# Machine-learning estimates for possibly hypothetical materials

We ran ML-r2SCAN on Ir in dilute solid solution in zinc in I4/mmm, No. 139 and found that its E_sol relative to the pure solute element is -0.5 eV.